Estimated by a model fitted to DFT

Compound & Theory & Separation work [J/m²] \\
\hline
P63/mmc GaS(0001) on R-3 La4Ti3O12(01-12) & ML-r²SCAN+rVV10 & 0.36 \\
CrB$_4$(100) [Pnnm]/ScSi(001) [Cmcm] & ML-r²SCAN+rVV10 & 3.71 \\